Predictions of a model fitted to DFT for known or invented materials:

BaSnO3/KTa0.25Sb0.75O3, pseudomorphic on PbHf0.25Sn0.75O3(001) | an ML model of a dielectric-dependent hybrid + SOC (remark: this method failed a lab check) | conduction band offset (KTa0.25Sb0.75O3 relative to BaSnO3) -0.73 eV
SrHf0.25Ge0.75O3/SrSnO3, pseudomorphic on SrTiO3(001) | an ML model of a dielectric-dependent hybrid + SOC (remark: this method failed a lab check) | conduction band offset (SrSnO3 relative to SrHf0.25Ge0.75O3) -0.61 eV
KSbO3/La0.5Y0.5Al0.25Lu0.75O3, pseudomorphic on KTaO3(001) | an ML model of a dielectric-dependent hybrid + SOC (remark: this method failed a lab check) | conduction band offset (La0.5Y0.5Al0.25Lu0.75O3 relative to KSbO3) 3.95 eV
SrSnO3/BaSn0.5Ge0.5O3, pseudomorphic on SrZrO3(001) | an ML model of a dielectric-dependent hybrid + SOC (remark: this method failed a lab check) | conduction band offset (BaSn0.5Ge0.5O3 relative to SrSnO3) -1.78 eV
β-Al1.25In0.25Ga0.5O3/β-Al0.5In0.25Ga1.25O3, pseudomorphic on β-Al0.25Ga1.75O3(−201) | an ML model of a dielectric-dependent hybrid + SOC (remark: this method failed a lab check) | conduction band offset (β-Al0.5In0.25Ga1.25O3 relative to β-Al1.25In0.25Ga0.5O3) -0.50 eV
BaTiO3/PbHfO3, pseudomorphic on LaScO3(001) | an ML model of a dielectric-dependent hybrid + SOC (remark: this method failed a lab check) | conduction band offset (PbHfO3 relative to BaTiO3) 0.67 eV
β-Al0.25Ga1.75O3/β-Al0.75In0.5Ga0.75O3 on β-Al1.25In0.5Ga0.25O3(−201) | an ML model of a dielectric-dependent hybrid + SOC (remark: this method failed a lab check) | conduction band offset (β-Al0.75In0.5Ga0.75O3 relative to β-Al0.25Ga1.75O3) 0.12 eV
KNbO3/BaGeO3, pseudomorphic on BiScO3(001) | an ML model of a dielectric-dependent hybrid + SOC (remark: this method failed a lab check) | conduction band offset (BaGeO3 relative to KNbO3) -1.11 eV
Ba0.5Pb0.5TiO3/LaAl0.75In0.25O3, pseudomorphic on LSAT(001) | an ML model of a dielectric-dependent hybrid + SOC (remark: this method failed a lab check) | conduction band offset (LaAl0.75In0.25O3 relative to Ba0.5Pb0.5TiO3) 2.72 eV
KNbO3/SrHf0.5Ti0.5O3, pseudomorphic on Ba0.5Sr0.5ZrO3(001) | an ML model of a dielectric-dependent hybrid + SOC (remark: this method failed a lab check) | conduction band offset (SrHf0.5Ti0.5O3 relative to KNbO3) 1.41 eV
La0.5Y0.5Ga0.25Sc0.75O3/KTa0.5Sb0.5O3, pseudomorphic on NdGaO3(001) | an ML model of a dielectric-dependent hybrid + SOC (remark: this method failed a lab check) | conduction band offset (KTa0.5Sb0.5O3 relative to La0.5Y0.5Ga0.25Sc0.75O3) -1.60 eV
PbHfO3/NaSbS3, pseudomorphic on NdScO3(001) | an ML model of a dielectric-dependent hybrid + SOC (remark: this method failed a lab check) | conduction band offset (NaSbS3 relative to PbHfO3) -1.12 eV